Calculated results with some random noise added

Within approximate HSE06, C replacing an O atom next to Ti replacing a Hf atom in o-HfO2 (space group Pca21) (remark: the host may rearrange around C_O–Ti_Hf(+4)) is found to have a thermodynamic +4/+2 level above the valence band of 2.53 eV.